Learned estimates of DFT results (not simulated directly):

Calculations on amorphous Si67C23Ti10 oxide with ML-r²SCAN (remark: a learned potential made the glass) yield a static dielectric constant of 4.4.
With ML-r²SCAN, we obtain for the (110) surface plane of Cu4Ca8Rb (space group I4/mmm) a r2SCAN-calculated hydrogen adsorption energy ΔE_H of -0.7 eV.